According to ML-r²SCAN+rVV10, amorphous SnO₂-Ga₂O₃-Nb₂O₅ (molar ratio 58.2:28.4:13.5) (remark: a learned potential made the glass) has a Young's modulus of 116 GPa.

According to ML-r²SCAN+rVV10, amorphous Al₂O₃-SiO₂-Nb₂O₅ (molar ratio 72.6:23:4.4) (remark: a learned potential made the glass) has a Young's modulus of 143 GPa.

According to ML-r²SCAN+rVV10, amorphous ZnO-SnO₂-In₂O₃-HfO₂ (molar ratio 38.4:35:13:13.6) (remark: a learned potential made the glass) has a Young's modulus of 116 GPa.

According to ML-r²SCAN, amorphous Mo₇₇Ga₁₅Si₈ (remark: a learned potential made the glass; the modulus is about 15% above a fully relaxed glass's) has a Young's modulus of 177 GPa.

At the ML-r²SCAN+rVV10 level, amorphous Ge53P17Ga16Mg14 oxide (remark: a learned potential made the glass) shows a Young's modulus of 63 GPa.

According to ML-r²SCAN+rVV10, amorphous Si70Ti30 oxynitride with 50% N (remark: a learned potential made the glass) has a Young's modulus of 147 GPa.

At the ML-r²SCAN+rVV10 level, amorphous CaO-ZrO₂ (molar ratio 83:17) (remark: a learned potential made the glass) shows a Young's modulus of 78 GPa.

At the ML-r²SCAN+rVV10 level, amorphous Ge₇₁Se₁₈Te₁₁ (remark: a learned potential made the glass) shows a Young's modulus of 50.5 GPa.

At the ML-r²SCAN+rVV10 level, amorphous Y₄₈H₃₃N₁₉ (density 1.779 g/cm³) (remark: a learned potential made the glass) shows a Young's modulus of 61 GPa.

According to ML-r²SCAN+rVV10, amorphous SiO₂-B₂O₃-ZrO₂ (molar ratio 83.9:7.5:8.6) (remark: a learned potential made the glass) has a Young's modulus of 58 GPa.

According to ML-r²SCAN+rVV10, amorphous Si₃₂Hf₂₉Se₂₃Ca₁₆ (remark: a learned potential made the glass) has a Young's modulus of 73 GPa.

According to ML-r²SCAN+rVV10, amorphous SiO₂-Al₂O₃-P₂O₅ (molar ratio 83:10.5:6.4) (remark: a learned potential made the glass) has a Young's modulus of 68 GPa.

According to ML-r²SCAN+rVV10, amorphous Si46Al30Hf24 oxynitride with 50% N (remark: a learned potential made the glass) has a Young's modulus of 166 GPa.

At the ML-r²SCAN+rVV10 level, amorphous Sn62Ge38 oxide (remark: a learned potential made the glass) shows a Young's modulus of 99 GPa.

At the ML-r²SCAN+rVV10 level, amorphous ZnO-SiO₂-TiO₂ (molar ratio 59:23:18) (remark: a learned potential made the glass) shows a Young's modulus of 90 GPa.

According to ML-r²SCAN+rVV10, amorphous In₂O₃-TiO₂ (molar ratio 55:45) (remark: a learned potential made the glass) has a Young's modulus of 110 GPa.